Machine-learning estimates for known or invented materials (not first-principles results):

crystal & functional & remark & estimated Tauc band gap [eV] \\
\hline
amorphous Si79P16Zr5 oxide & ML-r2SCAN with HSE06's shift & a learned potential made the glass; this method failed a lab check & 6.39 \\
a-(MgO)$_{0.684}$(Nb$_2$O$_5$)$_{0.316}$ & ML-r2SCAN with HSE06's shift & a learned potential made the glass; this method failed a lab check & 4.42 \\
a-(Ta$_2$O$_5$)$_{0.504}$(SiO$_2$)$_{0.301}$(ZnO)$_{0.195}$ & ML-r2SCAN with HSE06's shift & a learned potential made the glass; this method failed a lab check & 4.83 \\
a-In$_{57}$Te$_{43}$ (at.%) & ML-r2SCAN with HSE06's shift & a learned potential made the glass; this method failed a lab check & 0.43 \\